Learned estimates of DFT results for real and hypothetical materials (not first-principles results).

crystal; method; valence-band offset (film minus the substrate) [eV]
trigonal CaSb₂O₆(101̄2)/rhombohedral AlF₃(011̄2) heterojunction; ML-r²SCAN+rVV10 with HSE06 band edges; 2.7